At the ML-DFT-r2SCAN level, YBiRh2O6 (R3) shows a formation energy of -1.69 eV/atom.
At the ML-DFT-r2SCAN level, Fr3Sr2F7 (I4/mmm) shows a formation energy of -3.49 eV/atom.
According to ML-DFT-PBEsol, Li15Ge16Sb (Cm) has a formation energy of -0.28 eV/atom.
At the ML-DFT-r2SCAN level, BaIrZn2Ge (P-3m1) shows a formation energy of -0.43 eV/atom.